Machine-learning estimates, not calculations

NdB₆ (111) (Pm3̄m)/YPd₃ (111) (Pm3̄m) was studied in estimated r²SCAN+rVV10, where its interface separation energy equals 3.18 J m⁻².
Ti₃O (101̄1) (P3̄1c)/Cd (0001) (P6₃/mmc) was studied in estimated r²SCAN+rVV10, where its interface separation energy equals 2.62 J m⁻².
LuMg (110) (Pm3̄m)/Sc₃InN (110) (Pm3̄m) was studied in estimated r²SCAN+rVV10, where its interface separation energy equals 1.9 J m⁻².
ScS (100) (Fm3̄m)/Ti₆O (0001) (P3̄1c) was studied in estimated r²SCAN+rVV10, where its interface separation energy equals 2.36 J m⁻².
Os (101̄0) (P6₃/mmc)/IrSi (101) (Pnma) was studied in estimated r²SCAN+rVV10, where its interface separation energy equals 4.55 J m⁻².
Within estimated r²SCAN+rVV10, Co₂MnSn (111) (Fm3̄m)/YGe₃ (021) (Cmcm) is found to have an interface separation energy of 3.55 J m⁻².
Within estimated r²SCAN+rVV10, Cu (110) (Fm3̄m)/FeSi (110) (P2₁3) (remark: this method failed a lab check: work of separation) is found to have an interface separation energy of 3.52 J m⁻².
Within estimated r²SCAN+rVV10, the Mg (0001)/RuB₂ (110) interface (remark: this method has passed no lab check, and failed one on pairs that react) is found to have a work of interfacial separation per unit area of 2.57 J m⁻².
P63/mmc Re(10-10) on R-3m KNdTe2(10-11) was studied in estimated r²SCAN+rVV10 (remark: this method failed a lab check: work of separation), where its interface separation energy equals 1.35 J m⁻².
Within estimated r²SCAN+rVV10, DyH₂ (111) (Fm3̄m)/SrS₂ (001) (I4/mcm) (remark: this method failed a lab check: work of separation) is found to have an interface separation energy of 1.77 J m⁻².
P4/nmm ZrS(001) on P4/nmm TaMoN(001) was studied in estimated r²SCAN+rVV10, where its interface separation energy equals 0.98 J m⁻².
BaSnF₆ (112̄0) (R3̄)/CuGaS₂ (101) (I4̄2d) was studied in estimated r²SCAN+rVV10, where its interface separation energy equals 0.34 J m⁻².
Within estimated r²SCAN+rVV10, P4/nmm AcOBr(001) on Pm-3m BaSnO3(100) is found to have an interface separation energy of 0.45 J m⁻².
Within estimated r²SCAN+rVV10, F-43m ScNiSb(110) on P-4m2 CdZnTe2(001) [zincblende (100)] is found to have an interface separation energy of 1.05 J m⁻².
the Ce (111)/rutile-type GeO₂ (110) interface was studied in estimated r²SCAN+rVV10 (remark: this method failed a lab check: a work of adhesion's change between two substrates), where its work of interfacial separation per unit area equals 2.59 J m⁻².
Within estimated r²SCAN+rVV10, BaPd (010) (Cmcm)/TmNiSb (110) (F4̄3m) (remark: this method failed a lab check: work of separation) is found to have an interface separation energy of 1.33 J m⁻².
Within estimated r²SCAN+rVV10, BaAgP (101̄0) (P6₃/mmc)/AgBr (100) (Fm3̄m) is found to have an interface separation energy of 0.88 J m⁻².
Within estimated r²SCAN+rVV10, Pm-3m CoAl(110) on P-4m2 InGaP2(112) [zincblende (110)] (remark: this method failed a lab check: work of separation) is found to have an interface separation energy of 2.09 J m⁻².
Pm (0001) (P6₃/mmc)/LaCrO₃ (100) (Pnma) was studied in estimated r²SCAN+rVV10 (remark: this method failed a lab check: work of separation), where its interface separation energy equals 2.45 J m⁻².
Mo₂GaC (0001) (P6₃/mmc)/Fe (110) (Im3̄m) was studied in estimated r²SCAN+rVV10, where its interface separation energy equals 5.47 J m⁻².
Fm-3m YSe(100) on R-3m Al4C3(0001) was studied in estimated r²SCAN+rVV10 (remark: this method failed a lab check: work of separation), where its interface separation energy equals 0.63 J m⁻².
Within estimated r²SCAN+rVV10, P-3m1 TiTe2(0001) on R-3m PtTe(0001) is found to have an interface separation energy of 0.5 J m⁻².
Within estimated r²SCAN+rVV10, Nb₃Sn (110) (Pm3̄n)/SrSn₂As₂ (0001) (R3̄m) is found to have an interface separation energy of 2.45 J m⁻².
Within estimated r²SCAN+rVV10, Zn (0001) (P6₃/mmc)/Nb₅Se₄ (110) (I4/m) is found to have an interface separation energy of 1.04 J m⁻².